Machine-learning estimates, not calculations

Formula; Space group; System; Functional; Remark; Result
diamond cubic Si; -; defect pair of chromium at an interstitial site and a substitutional bismuth atom; ML-HSE06; -; E_bind for EF at the VBM (energy released on pairing) -0.31 eV
monoclinic HfO2; -; defect pair of a substitutional scandium impurity at the hafnium site and a substitutional rhenium impurity at the hafnium site; ML-predicted HSE06; -; E_bind for (Re_Hf–Sc_Hf)[-1] from Re_Hf[0] + Sc_Hf[-1] (energy released on pairing) 0.05 eV
alpha-quartz SiO2; #154; defect pair of a substitutional lutetium impurity at the silicon site and a substitutional carbon impurity at the oxygen site; surrogate HSE06; -; E_bind for (C_O–Lu_Si)[+3] from C_O[+2] + Lu_Si[+1] (energy released on pairing) 5.08 eV
α-Al2O3; #167; defect pair of hydrogen at an interstitial site and a substitutional beryllium impurity at the aluminum site; ML-predicted HSE06; -; E_bind for EF at the VBM (energy released on pairing) 0.02 eV
4H-SiC; -; defect pair of a substitutional scandium impurity at the silicon site and a substitutional hydrogen impurity at the silicon site; ML-HSE06; shallow levels aren't counted; ε(-1/-2) − Ev 1.35 eV
monoclinic ZrO2; -; defect pair of a substitutional indium impurity at the zirconium site and a substitutional boron impurity at the zirconium site; ML-estimated HSE06; shallow levels aren't counted; ε(+1/0) − Ev 0.72 eV
β-Ga2O3; -; defect pair of a substitutional sodium impurity at the gallium site and a substitutional iodine impurity at the oxygen site; estimated HSE06; -; E_bind for neutral defects (energy released on pairing) 4.77 eV